Properties predicted by machine learning for real and hypothetical materials (not simulated directly):

[ML-r2SCAN] Na5CoO2S (space group P4/mmm, no. 123) (remark: without LO-TO splitting): highest optical phonon frequency at Γ = 741 1/cm